1. amorphous Si71Sn29 oxide: ML-DFT (r2SCAN) (remark: a learned potential made the glass) zero-frequency dielectric constant 5.81
2. non-crystalline Te46Ge29As16Bi9: ML-DFT (r2SCAN) (remark: a learned potential made the glass) zero-frequency dielectric constant 26.7
3. amorphous Al69Hf12Ag11La8 oxide: ML-DFT (r2SCAN) (remark: a learned potential made the glass) zero-frequency dielectric constant 11.9
4. non-crystalline Al2O3-SiO2-MgO (molar ratio 41.8:35.5:22.7): ML-DFT (r2SCAN) (remark: a learned potential made the glass) zero-frequency dielectric constant 7.44